CsSc5S8 (C2/m, No. 12) by ML-DFT (r2SCAN) → hole mass 0.93 m_e
RbYOF2 (Pbcm, No. 57) by ML-DFT (r2SCAN) → shear modulus 29.1 GPa
Sc2CuO (R-3m, No. 166) by ML-DFT (r2SCAN) → phonon-limited resistivity at 300 K 62 μΩ cm
Sr2ZnN2 (I4/mmm, No. 139), temperature: 300 by ML-DFT (r2SCAN) → mean lattice thermal conductivity with one isotope of each element at 300 K by the Boltzmann equation in r2SCAN 7.5 W/(m K)
ordered Cs0.25Rb0.5K0.25Cl (P2/m, No. 10) by ML-r²SCAN+rVV10 → formation energy -2.27 eV per atom
Pb (111)/rutile-type TiO2 (101) interface by ML-r²SCAN+rVV10 with HSE06 band edges → electron barrier 0.39 eV
CoO (P4/nmm, No. 129), (001) facet, from the bulk band edges by ML-hybrid DFT (HSE06) → ionization energy 5.54 eV
amorphous (In2O3)0.389(HfO2)0.413(Ta2O5)0.159(Ga2O3)0.04 by ML-r²SCAN+rVV10 (remark: a learned potential made the glass) → density 7.79 g/cm³
V2MoZn (P42/mmc) by ML-DFT (r2SCAN) → bulk modulus 175 GPa
ordered K2Te0.5Se0.5 (P2_12_12, No. 18) by ML-r²SCAN+rVV10 (remark: without LO-TO splitting) → highest zone-center phonon 153 cm⁻¹
Be3Zn3Cd7Te4S9 (Cc) by ML-r²SCAN+rVV10 → electron effective mass 0.199 electron masses
HgMoF6 (R-3, No. 148) by ML-r²SCAN+U → hole mass 6.8 m_e
Hg2Cd2Ge3As6S (P1) by ML-r²SCANh (remark: without LO-TO splitting) → highest zone-center phonon 321 cm⁻¹
BaLa2Te3 (Immm, No. 71) by ML-r²SCAN+rVV10 → shear modulus 23.5 GPa
ScMn3Al2V6 (Fm-3m, No. 225) by ML-DFT (r2SCAN) → mean linear thermal expansion at 300 K 10.9 ppm/K
C17H20N2 (P2_1, No. 4) by ML-r²SCAN+rVV10 → hole mass 8.6 m_e
Pm-3m SrTiO3 (110) covered by P6/mmm TiB2 (10-12), lattice match 3 by ML-r²SCAN+rVV10 with HSE06 band edges (remark: this method failed a lab check) → electron barrier 0.16 eV
bilayer Na2WS4 by ML-r²SCAN+rVV10 (remark: this method failed a lab check) → work of separation 0.218 J/m²
ThBeAsN (P4/nmm) by ML-DFT (r2SCAN) → shear modulus 50 GPa
HgAl2I2Br6 (C2/m, No. 12) by ML-r²SCAN+U+rVV10 → electron effective mass 0.76 electron masses
amorphous Hf67La25Si8 oxide by ML-r²SCAN+rVV10 (remark: a learned potential made the glass) → density 8.04 g/cm³
W5Co4Mg (P4/mmm), (103) surface by ML-DFT (r2SCAN) → surface energy 2.74 J/m²
Ni (001)/CdF2 (111) interface by ML-r²SCAN+rVV10 with HSE06 band edges → electron barrier 0.48 eV
Li(NH3)Cl (I213), (110) surface by ML-DFT (r2SCAN) → ionization energy 6.81 eV